Surrogate-model predictions

[ML-predicted r2SCAN+rVV10] RbCaF3(100) covered by Ag2BaSnS4(001): ideal work of separation (W_sep) = 0.39 J m⁻²
[ML-predicted r2SCAN+rVV10] NiAl(110)/MgWO4(−111) (remark: this method failed a lab check: a work of adhesion's change between two substrates): separation work = 0.93 J m⁻²
[ML-predicted r2SCAN+rVV10] TiTc(110) covered by Ru(10-10): ideal work of separation (W_sep) = 5.69 J m⁻²
[ML-predicted r2SCAN+rVV10] hexagonal NbN(10-10) covered by IrSi(011): ideal work of separation (W_sep) = 2.16 J m⁻²